Machine-learning estimates for known or invented materials (not simulated directly).

Crystal	Symmetry	Functional	Result
Li₄Y₃Cl₁₂F	No. 216	ML-optB86b-vdW	E_f -2.39 eV/atom
Ce(001)/rock salt-structured MgO(110)	-	ML-r²SCAN+rVV10 with HSE06 band edges	Schottky barrier Φ_n 2.11 eV